Estimates, from a fitted model

# ML-estimated melting temperature T_m [kelvin]; ML-estimated Young's modulus [GPa]
Rb₂GeBr₆ 746 16.7
Bi₂Rb₃Cl₉ 848 19.8
PrRb₃Br₆ 975 16.1
CsNdGeSe4 1249 30.3
Ni₂Fe₃Be₂Zr₆ 1336 131
InNiY 1447 93
Sc6Ta 1646 86
MnLi₂Sb₂O₆ 1286 120